ML estimates (not calculations):

With ML-r²SCAN, we obtain for CrPt3Ir4 in I4/mmm a modulus of elasticity in shear of 154 GPa.
With ML-PBEsol, we obtain for the (112) face of Pd2AgSi3Sb2P6 in I-42m a surface energy per unit area of 0.9 J m⁻².
With ML-r²SCAN, we obtain for Rh2MnPd in P4/mmm a free-carrier plasma frequency of 5.0 eV.
Calculations on the (10-12) face of TmAgGe in P6_3mc with ML-r²SCAN yield an adsorption energy E_ads of Cl at the r2SCAN level of -2.9 eV.
Calculations on ordered K0.5Li0.5PO3 in C2/c with ML-HSE06 yield a high-frequency dielectric constant ε∞ of 2.2.
With ML-HSE06, we obtain for MgScGaTe3 in Cmcm a predicted band gap of 1.0 eV.
Calculations on Hf15Al3Sb2N20 in P1 with ML-r²SCAN yield a modulus of elasticity in shear of 100 GPa.
With ML-r²SCAN+rVV10 with HSE06 band edges, we obtain for Sn(100) on HfGeO4(001) (scheelite structure) a Schottky barrier height for electrons of 1.6 eV.
Calculations on the (110) face of YAlF6 in Fm-3m (from the bulk band edges) with ML-HSE06 yield a valence band maximum below the vacuum level of 11.8 eV.
With ML-r²SCAN, we obtain for the (010) face of Zn2InPdAu10 in Cmcm a workfunction of 4.8 eV.
With ML-r²SCAN+rVV10, we obtain for the WSSe monolayer (S side down)/Al(110) interface an energy per unit area to separate the interface into unrelaxed slabs of 0.6 J m⁻².
Calculations on Ba(110) deposited on berlinite-type AlPO4(10−12) with ML-r²SCAN+rVV10 (remark: this method failed a lab check) yield an ideal work of separation (W_sep) of 1.2 J m⁻².